## Li₆PS₅I [No. 122]
ML-r2SCAN results
estimated electronic band gap: 3.04 eV

## In0.1875Al0.125Ga0.6875As0.5P0.5/In0.5Al0.5As0.9375Sb0.0625 on GaAs(001)
ML-HSE06 + SOC results
remark: this method failed a lab check
conduction band discontinuity ΔEc (positive if higher in the second layer): -0.15 eV

## Ca3Co4In4 [I-43m]
ML-r2SCAN results
heat of formation: -0.15 eV/atom

## amorphous Si83Nb17 oxide
ML-r2SCAN with HSE06's shift results
remark: a learned potential made the glass; this method failed a lab check
estimated Tauc-plot optical bandgap: 5.08 eV

## Ga₀.₈₇₅In₀.₁₂₅As/Al₀.₁₂₅In₀.₈₇₅As interface on a (001) GaAs substrate
ML-HSE06 + SOC results
remark: this method failed a lab check
conduction band discontinuity ΔEc (positive if higher in the second layer): -0.26 eV

## AcAgTeSe [No. 166]
ML-HSE06 results
estimated electronic band gap: 2.18 eV

## Pm-3m BaSnO3(100) on Fm-3m LiH(100)
ML-r2SCAN+rVV10 with HSE06 band edges results
valence band discontinuity ΔEv (positive if higher in the film): -1.45 eV

## NaAuO₂ [No. 14], N atom occupying an O lattice site
ML-HSE06 results
remark: further charges may be stable
E(0/-1) - E_VBM: 2.49 eV

## KTa₃O₈ [No. 38]
ML-r2SCAN+U results
remark: without LO-TO splitting
maximum zone-center phonon frequency (no LO-TO splitting): 921 cm^-1

## ZnS [No. 216], Li atom occupying a Zn lattice site, in the growth regime where the defect forms most readily
ML-r2SCAN with HSE06 band edges results
remark: further charges may be stable
defect formation energy E^f for a mid-gap Fermi level: -0.18 eV

## AlInTeS₂ (310) surface [No. 140]
ML-r2SCAN results
surface formation energy: 0.25 J m⁻²

## Al₄Ni₁₅Pt₈ [No. 46]
ML-PBEsol results
estimated electronic band gap: 0.00 eV